CsRu4Ge3 in P4/mmm
functional: ML-r²SCAN
estimated band gap: 0.00 eV

β-AlGaO3/β-AlIn0.25Ga0.75O3 on β-Al0.75Ga1.25O3(001)
functional: an ML model of a dielectric-dependent hybrid with spin–orbit coupling
remark: this method failed a lab check
valence band offset E_v(β-AlGaO3) − E_v(β-AlIn0.25Ga0.75O3): -0.03 eV

amorphous Se-Sb-Si (8 at.% Sb and 6 at.% Si, balance Se)
functional: ML-r2SCAN+rVV10
remark: a learned potential made the glass
tensile modulus: 12.9 GPa

Ru5Pd6Ni4Y25(10-10) surface in P63
functional: ML-r²SCAN
specific surface energy: 1.15 J m⁻²

CoPd5Cu4 in P4/mmm
functional: ML-r²SCAN
estimated band gap: 0.00 eV

cubic Xe (110) on an orthorhombic MgGeN2 (010) substrate
functional: ML-r2SCAN+rVV10 with HSE06 band edges
valence band offset E_v(Xe) − E_v(MgGeN2): -1.76 eV

MoPtO4(211) surface in Pnma
functional: ML-r2SCAN+U
ionization potential: 6.57 eV

amorphous indium germanium gallium oxide (In0.68Ge0.21Ga0.11O1.605)
functional: ML-r2SCAN+rVV10
remark: a learned potential made the glass
formation energy: -1.80 eV per atom

PdBaO3 in Cmcm
functional: ML-r²SCAN
static dielectric constant: 14.8

Al10TaHf2NaSi in I41md
functional: ML-r²SCAN
shear modulus of elasticity: 80 GPa

K6Si2O7 in P21/c, N replacing O (N_O)
functional: ML-HSE06
remark: further charges may be stable
(0/+1) defect level above the top of the valence band: 0.63 eV

CaZr4(PO4)6 in R-3, O vacancy
functional: ML-DD-RSH-CAM
remark: further charges may be stable
(-1/0) defect level above the top of the valence band: 7.64 eV

RuV8 in I4/mmm
functional: ML-r²SCAN
bare plasma frequency ω_pl: 5.73 eV

Os(0001) on BaF2(110) (fluorite structure)
functional: ML-r2SCAN+rVV10
remark: this method failed a lab check
reversible work per unit area to separate the interface into two free surfaces: 0.46 J m⁻²

β-(Al0.125Ga0.875)2O3/β-Al1.25In0.25Ga0.5O3, coherently strained to (010)-oriented β-Al2O3
functional: an ML model of a dielectric-dependent hybrid with spin–orbit coupling
remark: this method failed a lab check
valence band offset E_v(β-Al0.25Ga1.75O3) − E_v(β-Al1.25In0.25Ga0.5O3): 0.18 eV

K6Sc6SnGe2Se6S12 in C2/m, K vacancy
functional: ML-HSE06
remark: further charges may be stable
(-1/0) defect level above the top of the valence band: 0.28 eV

PbSnO3/La0.5Bi0.5ScO3, coherently strained to (001)-oriented PbSnO3
functional: an ML model of a dielectric-dependent hybrid with spin–orbit coupling
remark: this method failed a lab check
valence band offset E_v(PbSnO3) − E_v(La0.5Bi0.5ScO3): -0.02 eV

monoclinic As2Te3 (001) on an orthorhombic Bi2TeO5 (100) substrate
functional: ML-r2SCAN+rVV10 with HSE06 band edges
valence band offset E_v(As2Te3) − E_v(Bi2TeO5): 1.64 eV

ZnTe/MgSe0.3125Te0.6875 on InAs(110)
functional: ML-HSE06 with spin–orbit coupling
remark: this method failed a lab check
valence band offset E_v(ZnTe) − E_v(MgSe0.3125Te0.6875): 0.76 eV

Ag3Co3Cs6B4 in C2/m
functional: ML-r²SCAN
ρ(300 K): 72 micro-ohm cm

PdPo7O16 in C2
functional: ML-r²SCAN
conduction-band effective mass: 3.0 mₑ

SnIn2HfSb2 in Cmcm, vacancy-mediated Sn self-diffusion, path: the easiest
functional: ML-r2SCAN on a learned potential's paths
activation energy for migration: 0.98 eV

Al6AgZn5 in Immm
functional: ML-r²SCAN
B_0: 91 GPa

PdSeS homobilayer
functional: ML-r2SCAN+rVV10
remark: this method failed a lab check
energy per unit area required to separate the layers: 0.413 J m⁻²